However they are worded, all statements below give machine-learned estimates of the named method's results, not calculations or measurements. Some random noise has been added.

The ML-hybrid DFT (HSE06) prediction for the E$_{bind}$ (energy released on pairing) for neutral defects of a B-on-Ge substitution neighboring a Pt-on-Ge substitution in zinc-blende SiGe (F$\bar{4}$3m, long-range-ordered alloy) is about 0.2 eV.
In this work, the binding energy (positive if they attract) (between neutral defects) for Cr on Ge's site next to O on Ge's site in zinc-blende SiGe (F-43m, an ordered alloy) at the ML-hybrid DFT (HSE06) level is 1.19 eV.
With ML-hybrid DFT (HSE06), the total neutral-cluster binding energy for a single SbZnV defect in diamond cubic Si (Fd3̄m) is 3.7 eV.
In this work, the E_bind (positive = bound) for neutral defects for Ba at the Si position next to Re at the Si position in zinc-blende SiGe (alloy with ordered site occupancy) at the ML-hybrid DFT (HSE06) level is 0.9 eV.
The ML-hybrid DFT (HSE06) result for the cluster binding energy (isolated neutral vacancy and dopants minus the neutral cluster) of the vacancy-centred SeN2V cluster in diamond cubic silicon is 7.6 eV.
Property: interstitial trapping energy; system: an interstitial S atom trapped by a vacancy with one Zn on neighbouring lattice sites in Si (remark: all defects neutral); ML-hybrid DFT (HSE06) value: 5.6 eV.
Next is the Zn(i)–Ni(Si) pair in zinc blende Si0.5Ge0.5 (F-43m, atomically ordered alloy), where ML-hybrid DFT (HSE06) puts the binding energy (positive if they attract) (between neutral defects) at 2.23 eV.
Checked the ML-hybrid DFT (HSE06) total neutral-cluster binding energy for the vacancy-centred BeMgV cluster in Si (elemental silicon) and got about 3.92 eV.
With exchange and correlation described by ML-hybrid DFT (HSE06), the pairing energy (neutral defects, energy released on pairing) for B on Ge's site next to interstitial Fe in zinc-blende SiGe (F-43m, an ordered alloy) is 1.06 eV.
The ML-hybrid DFT (HSE06) attachment energy (one extra neutral interstitial joining a neutral cluster, positive if bound) for interstitial vanadium held at a monovacancy with one Se substituted in its first shell in diamond-cubic Ge (Fd-3m) is about 3.05 eV.
Estimated binding energy E$_{b}$ (> 0 is attractive) for neutral pair from neutral constituents for a nearest-neighbor La$_{\mathrm{Ge}}$–V$_{\mathrm{Si}}$ pair in zinc-blende Si$_{0.5}$Ge$_{0.5}$ (F$\bar{4}$3m, alloy with ordered site occupancy) (ML-hybrid DFT (HSE06)): about 3.4 eV.
Evaluating the E_bind (neutral defects, isolated defects minus complex) for a manganese interstitial defect complexed with substitutional tellurium in Si-I with ML-hybrid DFT (HSE06) gives 0.4 eV.
This section concerns a substitutional Cr atom next to a substitutional C atom in Ge (germanium), whose Eb for neutral pair from neutral constituents (positive means attraction) in ML-hybrid DFT (HSE06) is 1.2 eV.
For a vacancy decorated with two Zn and two Ga on adjacent substitutional sites in diamond-cubic Ge (remark: all defects neutral), we find the ML-hybrid DFT (HSE06) cumulative binding energy to be 3.1 eV.
We consider a Sb-on-Si substitution complexed with an Au interstitial in zinc blende SiGe (#216, compositionally ordered alloy), for which the ML-hybrid DFT (HSE06) pair binding energy for neutral defects (energy released on pairing) is about 0.5 eV.
Based on ML-hybrid DFT (HSE06), the total complex binding energy (summed formation energies of the neutral constituents minus that of the neutral cluster) for a dopant-vacancy complex of composition S3ZnV in diamond cubic silicon (Fd-3m, no. 227) is estimated at about 9.9 eV.
For a vacant site bordered by one Te and one C in substitutional positions in diamond cubic Si (Fd-3m, #227) (remark: all defects neutral), the ML-hybrid DFT (HSE06) overall binding energy is 3.79 eV.
